# Machine-learning estimates for real and hypothetical materials (not calculations)

Ta$_{2}$FePt in P4/mmm; ML-DFT-r2SCAN; ρλ along the most favorable axis: 8.3 ×10⁻¹⁶ Ω m²
TaMn$_{2}$MoC in P4/mmm; ML-DFT-r2SCAN; ρλ along the most favorable axis: 14.6 ×10⁻¹⁶ Ω m²
Ca$_{2}$Ir$_{3}$Si in R$\bar{3}$m; ML-DFT-r2SCAN; ρλ along the most favorable axis: 12.3 ×10⁻¹⁶ Ω m²
FePtSi in P$\bar{3}$m1; ML-DFT-r2SCAN; ρλ along the most favorable axis: 13.2 ×10⁻¹⁶ Ω m²